To the reader: each result here is what a machine-learned model estimates the named functional would give, not a calculation or measurement. Some random noise has been added.

What does surrogate HSE06 give for the E_bind (positive if bound) for neutral defects of Ag_i–F_S in zinc blende ZnS (F-43m)? 1.1 eV.
Note that the surrogate HSE06 binding energy (positive = bound) for neutral pair from neutral constituents for the (N_O–Br_O) defect complex in antiferrodistortive SrTiO₃ is about 2.45 eV.
At the surrogate HSE06 level, the binding energy E_b (energy released on pairing) for neutral pair from neutral constituents for a platinum interstitial paired with ruthenium substituting for silicon in 3C-silicon carbide (F-43m) is about 2.7 eV.
We consider a vacancy of O next to N on O's site in HfO2 (Pca21), for which the surrogate HSE06 pairing energy (energy released on pairing) for neutral pair from neutral constituents is 3.4 eV.
Method: surrogate HSE06; property: E_b (neutral pair from neutral constituents, isolated defects minus complex); structure: a Bi dopant on a La site neighboring an O vacancy in rhombohedral LaAlO3 (R-3c, rhombohedral); value: 0.8 eV.
The surrogate HSE06 data give the complex binding energy for neutral pair from neutral constituents (energy released on pairing) for a boron–tantalum defect pair (B_i–Ta_i) in θ-Al2O3 (C2/m) as about 3.1 eV.
In the case of the Bi<sub>As</sub>-Hf<sub>i</sub> associate in CuAu-I ordered In<sub>0.5</sub>Ga<sub>0.5</sub>As (ordered alloy phase), the binding energy (positive if they attract) (between neutral defects) from surrogate HSE06 is about -0.04 eV.
With the surrogate HSE06 functional, the binding energy of the complex (energy released on pairing) for neutral defects for the Ba_Zn-v_O associate in zinc oxide (ZnO) works out to 0.63 eV.
In the surrogate HSE06 description of a pair made of a manganese-for-gallium substitution and an antimony-for-phosphorus substitution in zinc-blende GaP, the complex binding energy for neutral defects (> 0 is attractive) is 0.5 eV.
Note that the surrogate HSE06 binding energy of the complex for neutral pair from neutral constituents (positive if bound) for S(O)–S(O) in ordered Hf0.5Zr0.5O2 (Pc, an ordered alloy) is -0.4 eV.
In the case of the vacancy-Sr pair (Va_Si–Sr_Si) in zircon-type ZrSiO4, the binding energy for neutral pair from neutral constituents (isolated defects minus complex) from surrogate HSE06 is 1.9 eV.
The surrogate HSE06 functional places the pairing energy (positive = bound) for neutral defects for C on Ga's site next to O on Sb's site in zinc-blende GaSb (F-43m) at 1.0 eV.
For the Co_Si-H_i associate in 4H-SiC, the surrogate HSE06 binding energy for neutral pair from neutral constituents (positive = bound) is 3.4 eV.
The short answer is that the surrogate HSE06 association energy (energy cost of separating the pair) for neutral defects for P on Sc's site next to interstitial Nb in cubic Sc2O3 (Ia-3) is about 2.75 eV.
For the (Pt_{i}–C_{O}) defect complex in B4 OZn, the surrogate HSE06 binding energy E_b for neutral pair from neutral constituents (positive means attraction) is 3.4 eV.
The predicted pairing energy (neutral pair from neutral constituents, positive if bound) for Be_In–Clᵢ in CuAu-I ordered InGaAs₂ (P4̄m2, no. 115, ordered alloy structure), using surrogate HSE06, is 0.80 eV.
With surrogate HSE06, the binding energy (positive if they attract) (between neutral defects) for the Y-vacancy pair (Y<sub>Sn</sub>–V<sub>Sn</sub>) in tetragonal tin monoxide is 0.66 eV.
The entry for Li on Ga's site next to Si on Zn's site in InGaZnO4 (P2/m, an ordered alloy) records the surrogate HSE06 pairing energy (positive if bound) for neutral defects as about 4.6 eV.
